Predictions of a model fitted to DFT for materials that may not exist (not calculations)

At the ML-HSE06 level, La₂NiO₃Br₂ in Cccm shows a sub-bandgap reflectance of 0.116.
According to ML-HSE06, CsB₄O₆ in R3̄ has a sub-bandgap reflectance of 0.0459.
At the ML-r2SCAN and r2SCAN+rVV10 level, Ra₂OTe in P4/nmm shows a sub-bandgap reflectance of 0.141.
At the ML-HSE06 level, Na₂Ni(SeO₄)₂·2H₂O in P1̄ shows a sub-bandgap reflectance of 0.0583.